Surrogate-model predictions

[surrogate r²SCAN+rVV10] tetragonal Hf2Ge(211)/cubic iridium(100) interface: interface separation energy = 5.71 J/m2
[surrogate r²SCAN+rVV10] hexagonal titanium(0001)/cubic platinum diphosphide (100) interface (remark: this method failed a lab check: work of separation): interface separation energy = 4.48 J/m2
[surrogate r²SCAN+rVV10] cadmium(0001) on top of zinc metatitanate (0001) (remark: this method failed a lab check: a work of adhesion's change between two substrates): work of interfacial separation per unit area = 0.8 J/m2
[surrogate r²SCAN+rVV10] hexagonal molybdenum mononitride (11-20)/L12 ThRh3(110) interface: interface separation energy = 4 J/m2
[surrogate r²SCAN+rVV10] zinc-blende boron nitride (110)/tetragonal Ca4As2O(103) interface: interface separation energy = 0.88 J/m2
[surrogate r²SCAN+rVV10] P41212 Ti5Si4(101) on P6/mmm LaZn5(11-21): interface separation energy = 2.77 J/m2
[surrogate r²SCAN+rVV10] tetragonal MnIr(110)/hexagonal molybdenum phosphide (0001) interface: interface separation energy = 4.95 J/m2
[surrogate r²SCAN+rVV10] cubic rhodium silicide (111)/cubic potassium hexachloropalladate(IV) (111) interface (remark: this method failed a lab check: work of separation): interface separation energy = 1.48 J/m2
[surrogate r²SCAN+rVV10] tetragonal KInTe2(211)/rhombohedral RbSmO2(0001) interface: interface separation energy = 0.39 J/m2
[surrogate r²SCAN+rVV10] tetragonal Ta4N5(100)/P-Ti3AlC(100) interface: interface separation energy = 3.38 J/m2
[surrogate r²SCAN+rVV10] face-centered cubic platinum(100)/cubic indium antimonide (110) interface (remark: this method failed a lab check: work of separation): interface separation energy = 3.12 J/m2
[surrogate r²SCAN+rVV10] rhombohedral NaHoS2(0001)/hexagonal ScAl3C3(0001) interface: interface separation energy = 1.62 J/m2
[surrogate r²SCAN+rVV10] hexagonal hafnium(0001)/trigonal titanium disulfide (0001) interface (remark: this method failed a lab check: work of separation): interface separation energy = 3.25 J/m2
[surrogate r²SCAN+rVV10] cubic aluminum phosphide (110)/cubic antiperovskite Sr3BiN(110) interface: interface separation energy = 0.88 J/m2
[surrogate r²SCAN+rVV10] tetragonal cobalt distannide (100)/monoclinic tantalum pentoxide (100) interface (remark: this method failed a lab check: work of separation): interface separation energy = 0.52 J/m2
[surrogate r²SCAN+rVV10] Fm-3m Co2FeAl(110) on Fm-3m Cu(110): interface separation energy = 3.41 J/m2
[surrogate r²SCAN+rVV10] D0a Cu3Al(100)/orthorhombic vanadium monoboride (111) interface: interface separation energy = 3.5 J/m2
[surrogate r²SCAN+rVV10] P-31m Ta2N(10-10) on P-421m AgYTe2(001) (remark: this method failed a lab check: work of separation): interface separation energy = 1.77 J/m2
[surrogate r²SCAN+rVV10] cubic Pd16S7(110)/cubic cadmium telluride (110) interface (remark: this method failed a lab check: work of separation): interface separation energy = 1.48 J/m2
[surrogate r²SCAN+rVV10] Pm-3n Nb3Te(111) on P-3m1 Ti2O(0001): interface separation energy = 4.07 J/m2
[surrogate r²SCAN+rVV10] P63/mmc Zn(0001) on P-6m2 GaSe(0001) (remark: this method failed a lab check: work of separation): interface separation energy = 0.4 J/m2
[surrogate r²SCAN+rVV10] orthorhombic zirconium monosilicide (010)/chalcopyrite silver aluminum telluride (110) interface (remark: this method failed a lab check: work of separation): interface separation energy = 0.79 J/m2
[surrogate r²SCAN+rVV10] cubic yttrium monoselenide (100)/body-centered cubic lithium(110) interface: interface separation energy = 0.72 J/m2
[surrogate r²SCAN+rVV10] cubic TiW(111) [bcc (111)]/CsCl-type TbMg(110) interface: interface separation energy = 2.99 J/m2